Machine-learning estimates, not calculations

ML-predicted HSE06 gives the Y–Re complex (Y_Hf–Re_Hf) in o-HfO2 (Pca2_1) a binding energy of the complex for Fermi level in the middle of the gap (positive if bound) of 0.24 eV.

estimated HSE06 predicts that F on Si's site next to interstitial Co in 4H-SiC (P63mc) has a binding energy of the complex for neutral pair from neutral constituents (positive if bound) of 3.28 eV.

ML-HSE06 predicts that the Zr–N complex (Zr_Al–N_O) in theta-Al2O3 has a binding energy of the complex for Fermi level in the middle of the gap (positive if bound) of 1.02 eV.